Estimates, from a fitted model

For each compound: ML-estimated Debye temperature [K]; ML-estimated enthalpy of formation [eV per atom]; ML-estimated shear modulus [GPa]; ML-estimated bulk modulus [GPa]; ML-estimated mean atomic volume [Å³ per atom]
Pd$_{2}$Ru$_{4}$S | 346 -0.09 80 230 14.2
GdPAu | 252 -1.04 47 100 20
SeZnBi$_{0.95}$Tl$_{0.05}$ | 157 -0.41 15 36 27
R$\bar{3}$m LuB$_{2}$C | 552 -0.59 120 180 10.3
GeSe$_{3}$ | 170 -0.23 10 16 27
F$\bar{4}$3m AlHgAgSe$_{3}$ | 174 -0.55 17 51 25
YMg$_{6}$V$_{6}$ | 393 0.06 40 77 18.6
Y$_{2}$Ni$_{2}$In | 277 -0.52 37 79 20
BaCo$_{2}$H$_{9}$ | 352 -0.17 26 33 9.3
Ta$_{2}$K$_{2}$Ca$_{3}$O$_{9}$ | 396 -3.07 46 80 15.1
Mo$_{0.99}$Zr$_{0.01}$B$_{2}$ | 764 -0.42 180 300 8.5
Mo$_{5}$Si$_{1.48}$P$_{1.52}$ | 395 -0.45 110 250 14.2
Mn$_{2}$FeTcO$_{6}$ | 390 -1.78 39 110 11.7
Ni$_{15}$Ir$_{2}$N$_{15}$ | 475 0.14 90 220 9.4
K$_{2}$SGe$_{2}$O$_{9}$ | 369 -1.92 24 50 14.8
I4/m Sr$_{2}$CuTe$_{0.74}$W$_{0.26}$O$_{6}$ | 396 -2.25 56 130 12.5
YMnAs$_{2}$ | 284 -0.99 40 73 19.9
NaSb2 | 175 -0.26 11 23 31
SrPd$_{3}$Bi | 173 -0.61 27 80 21
SrB$_{2}$C | 613 -0.35 77 110 12.9
NaN$_{1.56}$Pd$_{1.44}$ | 327 0.01 41 90 13.4
Pnma NdSbPt | 230 -1.23 42 110 23
Sr$_{0.9}$Ni$_{0.1}$Sb$_{3}$ | 188 -0.52 19 36 30
As1.4S0.025Se0.475Zr | 354 -1.11 62 110 19.5